Sr₂GeO₄ in P2₁/c, strontium vacancy hopping, ion charge: 2, path: the easiest; ML-r2SCAN on a learned potential's paths; Em: 1.71 eV
SrAl₂Sb₂O₇ in R32, aluminum hopping between interstitial positions, ion charge: 1, path: the easiest; ML-r2SCAN on a learned potential's paths; Em: 1.28 eV
CaThGe₃O₉ in R3̄, thorium hopping between interstitial positions, ion charge: 2, path: the easiest; ML-r2SCAN on a learned potential's paths; Em: 2.29 eV
SrZrUO₆ in P3̄1c, oxygen vacancy hopping, ion charge: -2, path: the easiest; ML-r2SCAN on a learned potential's paths; Em: 0.83 eV